Estimates, from a fitted model

Columns: ML-estimated volume per atom [Å³]; ML-estimated characteristic Debye temperature [K]; ML-estimated formation enthalpy [eV/atom]; ML-estimated bulk modulus [GPa]
PrRbSb3: 35 180 -0.76 32.5
KY2Ti2Se2O5: 17.0 340 -2.97 75
Te3Mg20Tl14: 25 190 -0.18 39.5
CsNa3SiO4: 14.8 370 -2.39 54
PbCSeIN: 26 130 -0.02 22.5
K8Nb3FeF26: 15.4 270 -3.21 28.3
V2Mo3BrO9: 12.4 410 -2.16 108
MnCuNi3Sb: 13.4 290 -0.20 130